Estimates for ideal, clean interfaces

formula	functional	remark	work of separation [J/m²]
palladium silicide (101̄0) (P6̄2m) with a tungsten monoboride (001) (I4₁/amd) overlayer	surrogate r²SCAN+rVV10	-	3.5
titanium(101̄1) (P6₃/mmc) with a tantalum diantimonide (201̄) (C2/m) overlayer	surrogate r²SCAN+rVV10	-	3
Sr₃P₄(110) (Fdd2) with a titanium disilicide (111) (Fddd) overlayer	surrogate r²SCAN+rVV10	this method failed a lab check: work of separation	1.1
Fm-3m ThGe(100) on I4/m Hf5Te4(110)	surrogate r²SCAN+rVV10	-	1.2
Cmcm ZrSi(010) on Fddd TiSi2(111)	surrogate r²SCAN+rVV10	-	2.3
rubidium hexachloroplatinate (111) (Fm3̄m) with a Co₂MnAl(111) (Fm3̄m) overlayer	surrogate r²SCAN+rVV10	this method failed a lab check: work of separation	1.4
titanium trialuminide (101) (I4/mmm) with a LaZn(100) (Pm3̄m) overlayer	surrogate r²SCAN+rVV10	-	3
TiW(100) (Fd3̄m) [bcc (100)] with a titanium ditelluride (0001) (P3̄m1) overlayer	surrogate r²SCAN+rVV10	-	2
TbZn(110) (Pm3̄m) with a titanium trialuminide (001) (I4/mmm) overlayer	surrogate r²SCAN+rVV10	-	2.7
CaGa₂As₂(101̄4) (R3̄m) with a copper selenophosphate (010) (Pmn2₁) overlayer	surrogate r²SCAN+rVV10	-	0.6
thorium disulfide (001) (Pnma) with a molybdenum disulfide (0001) (P6₃/mmc) overlayer	surrogate r²SCAN+rVV10	-	0.4
lanthanum copper oxyselenide (101) (P4/nmm) with a manganese aluminum (001) (P4/mmm) overlayer	surrogate r²SCAN+rVV10	this method failed a lab check: work of separation	1.7